These calculated values have been blurred a little, so none is exact

| Crystal | Case | Method | Ε(+1/-1) above the valence band maximum [eV] |
|---|---|---|---|
| monoclinic HfO2 | Sn on the Hf site beside a N_O substitution | approximate HSE06 | 1.81 |